Estimates, from a fitted model

Columns: ML-estimated band-gap energy [electron volts]; ML-estimated Hill shear modulus [GPa]; ML-estimated Debye temperature [K]; ML-estimated highest optical phonon frequency [wavenumbers]; ML-estimated formation enthalpy per atom [eV/atom]
LaOBr0.7Cl0.3 is 5.4 35 274 484 -3.43
Rb12Sn3Rh2F30 is 3.4 14 233 571 -2.79
BaCdDy0.06Fe3.94O8 is 2.2 38 378 794 -1.91
Bi₂Ti₂S₂O₅ is 1.6 48 308 664 -2.00
Zn₂O₀.₀₈N₀.₉₂Cl is 3.2 30 316 664 -0.81
TaScS₄ is 1.4 26 261 395 -1.51
Nd2FeCrO6 is 1.9 90 486 686 -2.97
EuFeN2 (R-3c) is 0.66 67 388 673 -0.87
Bi₀.₉La₀.₁TeBr is 0.67 11 137 162 -0.57
Bi₂MnO₄ is 2.2 26 240 604 -1.50
SrSn₀.₉₂Ge₀.₀₈O₃ is 4.2 90 513 776 -2.60
TlGdS2 is 2.2 25 204 253 -1.66
Lu2NiPbO6 is 2.0 68 347 621 -2.48
NaPtF5 is 2.9 13 221 636 -1.95
LuLaSe₂O is 2.2 37 240 419 -2.79
Bi₃Ca₁₀Br₃O₁₃ is 3.6 29 296 647 -2.62